# Predictions of a model fitted to DFT (not first-principles results)

We ran ML-r²SCAN+rVV10 on the neutral point defect Vac_Se in V2Pd3Se8 (space group Pbam, #55) (Se-rich) and found that its defect formation energy is 2.01 eV.
When Ta4Mo3Zn (space group Pmmm) is calculated with ML-r²SCAN, the energy of formation is -0.12 eV per atom.
When amorphous SiO2/HfO2 with a mixed-oxide dipole layer (75% Gd, 25% Zr) is calculated with ML-r²SCAN (remark: a learned potential made the glass; this method failed a lab check; the HfO2 is largely crystalline), the threshold shift is -0.352 V.
We ran ML-r²SCAN on DyLu2GePd5Pt10 (10-17) (space group R-3m, #166) and found that its work function is 4.64 eV.
When Ce3Al (111) (space group P2_1/m, #11) is calculated with ML-r²SCAN, the surface energy is 1.03 J/m².
When TlAgBi2Te4 (0001) (space group R-3m, #166) is calculated with ML-r²SCAN+rVV10, the ionization potential is 4.43 eV.
When Sn on As's site in Ba2CaAl2As4 (space group C2/m) (in the growth that favours it most) is calculated with ML-r²SCAN+rVV10 with HSE06 band edges (remark: further charges may be stable), the formation energy with Fermi level in mid gap is 1.03 eV.
When amorphous 93Ga2O3-7Nb2O5 (mol%) is calculated with ML-r²SCAN+rVV10 (remark: a learned potential made the glass), the formation energy is -2.08 eV/atom.
When amorphous Hf54Zr19Mg17Y10 oxide is calculated with ML-r²SCAN+rVV10 (remark: a learned potential made the glass), the density is 7.52 g/cm³.
When a film of Mo (110) on CaO (001) is calculated with ML-r²SCAN+rVV10 with HSE06 band edges, the electron barrier is 2.04 eV.
We ran ML-r²SCAN and r²SCAN+rVV10 on ordered ScAl0.5Ga0.5S3 (space group Ama2, #40) and found that its electronic permittivity is 5.39.
When Na3B3O4(OH)4 (space group Cc, #9) is calculated with ML-r²SCAN, the shear modulus is 22.9 GPa.